Q: What does ML-r2SCAN give for a neutral missing oxygen atom in Mn$_2$GeO$_6$ (Cmmm) (O-rich conditions)?
A: The defect formation enthalpy ΔH$_f$ is 2.78 eV.